Surrogate-model predictions

LaFeO3(100) (Pnma)/GaSb(110) (F-43m) by estimated r²SCAN+rVV10 -> interface separation energy 0.69 J/m²
TaNi2(110) (I4/mmm)/Sc2C(0001) (P-3m1) by estimated r²SCAN+rVV10 -> interface separation energy 3.49 J/m²
SmRh(111) (Pm-3m)/NbGa3(101) (I4/mmm) by estimated r²SCAN+rVV10 -> interface separation energy 3.4 J/m²
GeS(100) (Pnma)/LiI(111) (Fm-3m) by estimated r²SCAN+rVV10 -> interface separation energy 0.36 J/m²
Rh(110) (Fm-3m)/InGaSb2(100) (P-4m2) [zincblende (110)] by estimated r²SCAN+rVV10 (remark: this method failed a lab check: work of separation) -> interface separation energy 3.3 J/m²
PrBr3(10-10) (P63/m)/RbPrSe2(10-11) (R-3m) by estimated r²SCAN+rVV10 -> interface separation energy 0.33 J/m²
interface between K(110) and MoO2(−101) by estimated r²SCAN+rVV10 (remark: this method has passed no lab check, and failed one on pairs that react) -> work of interfacial separation per unit area 1.36 J/m²
PdTe(0001) (P63/mmc)/Nb5Ge3(110) (I4/mcm) by estimated r²SCAN+rVV10 -> interface separation energy 3.29 J/m²
P63/mmc Ti3AlC2(0001) on P312 SrGeTeO6(0001) by estimated r²SCAN+rVV10 (remark: this method failed a lab check: work of separation) -> interface separation energy 0.49 J/m²
interface between Pd(001) and LiTaO3(11−20) by estimated r²SCAN+rVV10 (remark: this method failed a lab check: a work of adhesion's change between two substrates) -> work of interfacial separation per unit area 1.12 J/m²
Cu(110) (Fm-3m)/Y2O3(110) (Ia-3) by estimated r²SCAN+rVV10 (remark: this method failed a lab check: work of separation) -> interface separation energy 1.74 J/m²
NbRuSb(110) (F-43m)/GeS(001) (Pnma) by estimated r²SCAN+rVV10 -> interface separation energy 1.48 J/m²
Fm-3m Ir2P(100) on P-3m1 Co2AlSi2(01-11) by estimated r²SCAN+rVV10 -> interface separation energy 5.41 J/m²
Ti8C5(0001) (R-3m)/Ti2GaN(0001) (P63/mmc) by estimated r²SCAN+rVV10 -> interface separation energy 5.96 J/m²
Ti3InN(100) (Pm-3m)/NbIr3(100) (Pm-3m) by estimated r²SCAN+rVV10 -> interface separation energy 5.24 J/m²
interface between RuAl(110) and Ti2N(110) by estimated r²SCAN+rVV10 (remark: this method has passed no lab check, and failed one on pairs that react) -> work of interfacial separation per unit area 3.63 J/m²
Ag3Sn(100) (Pmmn)/GdScO3(001) (Pnma) by estimated r²SCAN+rVV10 (remark: this method failed a lab check: work of separation) -> interface separation energy 0.92 J/m²
ScPt3(100) (Pm-3m)/V3B2(201) (P4/mbm) by estimated r²SCAN+rVV10 -> interface separation energy 4.75 J/m²
AuSn(10-11) (P63/mmc)/Ti5Si4(001) (P41212) by estimated r²SCAN+rVV10 -> interface separation energy 2.76 J/m²
PtCoO2(0001) (R-3m)/ThO2(111) (Fm-3m) by estimated r²SCAN+rVV10 (remark: this method failed a lab check: work of separation) -> interface separation energy 2.49 J/m²
Cs2S(100) (Pnma)/WO3(001) (P4/nmm) by estimated r²SCAN+rVV10 -> interface separation energy 0.68 J/m²
RbHoO2(0001) (R-3m)/KCuO2(110) (Cmcm) by estimated r²SCAN+rVV10 -> interface separation energy 0.64 J/m²
LaRhO3(001) (Pnma)/InF3(01-12) (R-3c) by estimated r²SCAN+rVV10 -> interface separation energy 1.85 J/m²
CoF2(110) (P42/mnm)/SnSe2(0001) (P-3m1) by estimated r²SCAN+rVV10 -> interface separation energy 0.26 J/m²
CaSO4(100) (Cmcm)/Ge(111) (Fd-3m) by estimated r²SCAN+rVV10 -> interface separation energy 0.38 J/m²
GeS(100) (Pnma)/Bi2TeO6(110) (Cmce) by estimated r²SCAN+rVV10 -> interface separation energy 0.7 J/m²
AlF3(10-11) (R-3c)/Si2N2O(100) (Cmc21) by estimated r²SCAN+rVV10 -> interface separation energy 2.55 J/m²
BaMg2Bi2(10-11) (P-3m1)/CaSnO3(001) (Pnma) by estimated r²SCAN+rVV10 -> interface separation energy 1.09 J/m²